Surrogate-model predictions (not simulated directly):

With ML-r2SCAN+rVV10, we obtain for the PdBi2/1L antimonene junction a unrelaxed work of separation of 0.35 J/m².

Calculations on the Nb2CS2/1L PtS2 junction with ML-r2SCAN+rVV10 yield a unrelaxed work of separation of 0.29 J/m².

Calculations on the Hf (0001)/1L PtTe2 junction with ML-r2SCAN+rVV10 yield a unrelaxed work of separation of 2.05 J/m².

With ML-r2SCAN+rVV10, we obtain for monolayer GeS on NbSe2 a unrelaxed work of separation of 0.34 J/m².